Estimated by a model fitted to DFT

[ML-r²SCAN+rVV10] BaTe3(001)/SrSnO3(010) junction: work of separation = 0.41 J/m²
[ML-r²SCAN+rVV10] Mg2Si(110)/BeSe(110) junction: work of separation = 0.45 J/m²